Estimates from a network trained on simulations for possibly hypothetical materials (not first-principles results):

When a ScIn3 contact to AlN (000-1) is calculated with ML-r2SCAN, the energy per unit interface area is 1.43 J m-2.